Learned estimates of DFT results for possibly hypothetical materials (not simulated directly):

We ran ML-r2SCAN+rVV10 on amorphous Si90B7Al3 oxynitride with 40% N (remark: a learned potential made the glass) and found that its E-modulus is 132 GPa.